Surrogate-model predictions

Cmcm CrB(111) on F-43m InP(110) was studied in estimated r²SCAN+rVV10 (remark: this method failed a lab check: work of separation), where its work of separation equals 1.84 J/m². the Fm-3m Th (111)/Pm-3m HfRu (110) interface was studied in estimated r²SCAN+rVV10, where its work of separation equals 3.23 J/m². Within estimated r²SCAN+rVV10, the Cmcm YGe (010)/Pnma SrZrO3 (001) interface (remark: this method failed a lab check: work of separation) is found to have a work of separation of 1.37 J/m². Within estimated r²SCAN+rVV10, the P-6m2 NbN (10-10)/F-43m ZnTe (111)A interface (remark: this method failed a lab check: work of separation) is found to have a work of separation of 0.48 J/m². Within estimated r²SCAN+rVV10, the Fm-3m DyH2 (111)/P-3m1 CaMg2N2 (0001) interface (remark: this method failed a lab check: work of separation) is found to have a work of separation of 1.35 J/m². Within estimated r²SCAN+rVV10, the Im-3m Li (111)/R-3m Ba3As2O8 (0001) interface (remark: this method failed a lab check: work of separation) is found to have a work of separation of 0.75 J/m². Within estimated r²SCAN+rVV10, Fd-3m LuIr2(110) on Pm-3m YAg(110) is found to have a work of separation of 3.73 J/m². the Fm-3m TiN (100)/Im-3m Fe (111) interface was studied in estimated r²SCAN+rVV10, where its work of separation equals 3.05 J/m². Within estimated r²SCAN+rVV10, Fm-3m NiSi2(110) on P42/m PdS(101) (remark: this method failed a lab check: work of separation) is found to have a work of separation of 1.75 J/m². F-43m BeTe(100) on Fd-3m C(100) was studied in estimated r²SCAN+rVV10, where its work of separation equals 2.76 J/m². the CuAu (101)–zircon-structured ZrSiO4 (100) interface was studied in estimated r²SCAN+rVV10 (remark: this method failed a lab check: a work of adhesion's change between two substrates), where its work of separation equals 0.75 J/m². Within estimated r²SCAN+rVV10, the F-43m ZnSe (110)/F-43m BP (110) interface is found to have a work of separation of 0.92 J/m².